Surrogate-model predictions

tetragonal HfH$_{2}$ (101) grown on monoclinic HfZrO$_{4}$ (001) [ferroelectric hafnia (100)] / surrogate r²SCAN+rVV10 (remark: this method failed a lab check: work of separation) / work per unit area to separate the interface into two free surfaces: 1.7 J/m²
trigonal PtSe$_{2}$ (0001) grown on monoclinic ZnSiO$_{3}$ (010) / surrogate r²SCAN+rVV10 (remark: this method failed a lab check: work of separation) / work per unit area to separate the interface into two free surfaces: 0.3 J/m²
tetragonal MgSiAs$_{2}$ (100) grown on orthorhombic AlGaN$_{2}$ (010) [wurtzite (10-10)] / surrogate r²SCAN+rVV10 / work per unit area to separate the interface into two free surfaces: 1.6 J/m²
trigonal Co$_{2}$AlSi$_{2}$ (0001) grown on cubic GaAs (111)B / surrogate r²SCAN+rVV10 (remark: this method failed a lab check: work of separation) / work per unit area to separate the interface into two free surfaces: 1.6 J/m²